These calculated values have been blurred a little, so none is exact

When substitutional N on the O site neighboring substitutional C on the O site in monoclinic hafnium(IV) oxide is calculated with approximate HSE (remark: a level of C_O–N_O may be missing), the ε(3-/+) − Ev is 3.17 eV.
We ran approximate HSE on substitutional Y on the Zr site neighboring substitutional W on the Hf site in ordered Hf0.5Zr0.5O2 (Pc) (compositionally ordered alloy) and found that its ε(3-/2-) − Ev is 4.73 eV.
We ran approximate HSE on Ca on Al's site next to Mg on Al's site in wurtzite AlN (P63mc) and found that its ε(2-/-) − Ev is 1.6 eV.
When Mn on Ga's site next to S on N's site in wurtzite GaN (P63mc) is calculated with approximate HSE, the ε(0/+) − Ev is 0.78 eV.
We ran approximate HSE on an As monovacancy neighboring substitutional Si on the Ga site in zincblende gallium monoarsenide (remark: Si_Ga–v_As can rearrange into a lower defect) and found that its ε(0/2+) − Ev is 0.39 eV.
We ran approximate HSE on Zn at a substitutional site neighboring C at a substitutional site in c-elemental silicon and found that its ε(2-/-) − Ev is 0.45 eV.